# Values estimated by a neural network for materials that may not exist

At the ML-DFT (r2SCAN) level, amorphous 48.9SiO₂–42.4MgO–8.7Al₂O₃ (mol%) (remark: a learned potential made the glass) shows a predicted band gap including tail states of 4.26 eV.